{"compound": "KScHBP2O9", "space_group": "P-1", "system": "for T = 300 K", "method": "ML-r²SCAN", "four phonon percent of heat carrying phonons scattering": 22.3}